Machine-learning estimates, not calculations

When the interface between Pb(001) and anti-CdI2-type Ta2C(01−12) is calculated with ML-estimated r²SCAN+rVV10 (remark: this method has passed no lab check, and failed one on pairs that react), the ideal work of separation (W_sep) is 2.2 J/m2.